Predictions of a model fitted to DFT for known or invented materials (not first-principles results).

Q: What does ML-r2SCAN+rVV10 give for Fd-3m Si(100) on I-42d AgGaS2(101) (remark: this method failed a lab check)?
A: The W_sep is 1.47 J/m2.

Task: estimate the ML-r2SCAN+rVV10 result for a two-layer CoTe slab (remark: this method failed a lab check).
Answer: work of separation W_sep 0.368 J/m2

Q: What does ML-r2SCAN+rVV10 give for P63mc AlN(10-10) on Fm-3m RbF(100), fit 2 (remark: this method failed a lab check)?
A: The W_sep is 1.07 J/m2.

Q: What does an ML model of a learned potential give for amorphous Si57Hf36Ti7 oxynitride with 19% N?
A: The mass per unit volume is 4.07 g/cm3.